compound & space group & theory & remark & estimated lowest direct energy gap with spin–orbit effects [eV] \\
\hline
Rb8GePd3O12 & P-6m2 & ML-r2SCAN & - & 1.8 \\
francium cesium nickel selenide FrCsNi3Se4 & Fmmm & ML-r²SCAN+rVV10 & - & 1.0 \\
CsScTe4 & P4/nbm & ML-HSE06 & - & 1.2 \\
Sn2ZrAc3Cs3O12 & I4mm & ML-r2SCAN & - & 3.4 \\
ScTaSi2O8 & I-4m2 & ML-r2SCAN & - & 4.4 \\
MgSrPCl & C2/c & ML-r²SCAN+rVV10 & - & 2.4 \\
Re2Mg2TbAcO12 & C2 & ML-HSE06 & 4f levels left out & 3.6 \\
rubidium thallium zinc fluoride RbTlZnF4 & P21/m & ML-r2SCAN & - & 4.4 \\